Estimates, from a fitted model

# ML-estimated coefficient of linear thermal expansion [×10⁻⁶ K⁻¹]
Ca5P3O12.025F0.97H0.03 is 13.3
S3Ge2 is 16.9
Y2O2(SeO4) is 9.3
NiCoSiO4 is 10.4
Sr3N2 [Ia-3, no. 206] is 15.7
BaNa0.1Li0.9O0.1F2.8 is 27.8
TaAlNi2Mo2 is 8.6
Hf2S(SbS4)2 [C2/m] is 12.5
NiBr4S is 23.9
Ca2Ni(OH)6 is 17.3
Al0.82Fe1.18 is 12.4
Co0.54Zn0.46O [Fm-3m] is 12.4
KTa0.17Nb0.83O3 is 8.4
Pr3W3N7 is 8.1
ZrN2 is 6.2
KFeF6 is 30.1
In3Sn4 is 18.4
Pt0.34Ir0.66 is 6.9
Rb3InO3 is 21.3
Cd2.25Fe0.75As2O8 is 7.7
Al6P0.75As0.25 is 15.1
Nd4CdPd0.2Pt0.8 is 13.8
KGe2BiS6 is 16.3
Sr2STe is 14.3
Li3CBr4Cl3 is 38.9
Na0.94Ti0.58Ni0.42O2 is 12.9
Sn6GeO8 is 12.1
Sc0.3Zr0.7Al3 is 13.4
LiNb4IO14 is 10.0
Zn0.97Sn0.03 is 26.3
Mn0.45Fe0.55 is 13.3
Cs3Tl3As4O16 is 16.5